At the ML-r²SCAN+rVV10 level, TiAl-ended Ti<sub>3</sub>AlN(111) with an Al(111) overlayer (remark: this method failed a lab check) shows a work of separation (WoS) of 3.5 J m⁻².

According to ML-r²SCAN+rVV10, CuAu(101) on LaAlO3(10−14) (rhombohedral perovskite structure) (remark: this method failed a lab check) has a work of separation (WoS) of 1.0 J m⁻².

According to ML-r²SCAN+rVV10, Ta-ended ε-TaN-structured TaN(0001) with a NiAl(110) overlayer (remark: this method failed a lab check) has a work of separation (WoS) of 4.9 J m⁻².

At the ML-r²SCAN+rVV10 level, Ti<sub>2</sub>N(101) with a Ru(0001) overlayer (remark: this method failed a lab check) shows a work of separation (WoS) of 3.9 J m⁻².

At the ML-r²SCAN+rVV10 level, W-ended W<sub>2</sub>B(001) with an Ag(001) overlayer (remark: this method failed a lab check) shows a work of separation (WoS) of 3.1 J m⁻².

At the ML-r²SCAN+rVV10 level, N-ended Ta<sub>2</sub>N(11−21) with a Mo(110) overlayer (remark: this method failed a lab check) shows a work of separation (WoS) of 3.8 J m⁻².

According to ML-r²SCAN+rVV10, MoB<sub>2</sub>(10−14) with a Fe(110) overlayer (remark: this method failed a lab check) has a work of separation (WoS) of 4.2 J m⁻².

According to ML-r²SCAN+rVV10, Zn(0001) on CaCO3(10−14) (calcite structure) (remark: this method failed a lab check) has a work of separation (WoS) of 0.4 J m⁻².

At the ML-r²SCAN+rVV10 level, Y<sub>2</sub>Si<sub>2</sub>O<sub>7</sub>(111) with a Cu(001) overlayer (remark: this method failed a lab check) shows a work of separation (WoS) of 0.9 J m⁻².

According to ML-r²SCAN+rVV10, Pt(001) on Al-ended Ti2AlN(0001) (211 MAX structure) (remark: this method failed a lab check) has a work of separation (WoS) of 5.4 J m⁻².

At the ML-r²SCAN+rVV10 level, Ta<sub>2</sub>B(101) with a Ga(010) overlayer (remark: this method failed a lab check) shows a work of separation (WoS) of 3.4 J m⁻².

According to ML-r²SCAN+rVV10, Ni(111) on Li2SiO3(100) (lithium metasilicate structure) (remark: this method failed a lab check) has a work of separation (WoS) of 0.6 J m⁻².